# Neural-network predictions (not calculations)

AsGaGe₈ (Imm2), (010)-oriented surface, from the bulk band edges / ML-DFT-r2SCAN / ionization potential 4.76 eV
V(110) (Im3̄m) on top of MgTi₂O₅(001) (Cmcm) / ML-r²SCAN+rVV10 with HSE06 band edges (remark: this method failed a lab check) / electron injection barrier 0.44 eV
Fe₂SbTe₃ (Pm), (110)-oriented surface / an ML model of the study of adsorption in HSE06 (starting from r²SCAN's structures) / H₂O adsorption energy (HSE06) -0.39 eV
NpRb₃S₆Sc₂ (Fmmm) / ML-DFT-r2SCAN / E_form -1.95 eV/atom
NiORuTa (Pmmm) / ML-DFT-r2SCAN / plasma frequency 4.55 eV
Sr2YZrAs4 (P2/m) / ML-r²SCAN+rVV10 / estimated bandgap energy 0.00 eV
BaTiO₃(100) (Amm2)/CuGaS₂(110) (I4̄2d) junction / ML-r²SCAN+rVV10 (remark: this method failed a lab check) / interfacial work of separation 0.85 J m-2
Cu₃H₂O₄Ra₂ (I4/mmm), 300 K / ML-DFT-r2SCAN / lattice thermal conductivity without isotope scattering 2.59 W/(m·K)